Estimated by a model fitted to DFT

Q: What does ML-predicted HSE06 give for the 1NN complex of Sn on the In sublattice with substitutional S on the O site in bixbyite In2O3?
A: The neutral complex dissociation energy is -0.02 eV.

Task: estimate the ML-predicted HSE06 result for interstitial K directly beside interstitial Li in monoclinic HfO2.
Answer: Fermi-level-dependent binding energy at the conduction band's bottom 0.31 eV

Q: What does surrogate HSE06 give for Ge at a Ga site paired with Li on the Ga site in InGaZnO4 (P2/m) (an ordered alloy)?
A: The binding energy in the neutral charge state is 2.8 eV.

Q: What does ML-predicted HSE06 give for Ga on C's site next to a vacancy of Si in 4H-SiC (P63mc)?
A: The binding energy for Ga_C(-1) + v_Si(-1) → Ga_C–v_Si(-2) is 2.43 eV.

Task: estimate the estimated HSE06 result for the first-neighbour pair formed by a single K interstitial and an extra Be atom between lattice sites in α-quartz SiO2.
Answer: binding energy of the -1 complex 0.64 eV

Task: estimate the ML-predicted HSE06 result for interstitial oxygen beside a strontium atom occupying a zirconium site in m-ZrO2.
Answer: binding energy (positive if they attract) (Sr_Zr(0) + O_i(0) → Sr_Zr–O_i(0)) 1.5 eV

Q: What does ML-HSE06 give for the Ge_O substitutional defect in the first coordination shell of a single Br atom replacing O in rutile GeO2 (P42/mnm)?
A: The pair binding energy at total charge +3 is 0.03 eV.

Task: estimate the ML-estimated HSE06 result for the nearest-neighbour pair of an extra O atom between lattice sites and Cl on the C sublattice in diamond (C).
Answer: binding energy (attraction positive) for Cl_C(0) + O_i(0) → Cl_C–O_i(0) 4.62 eV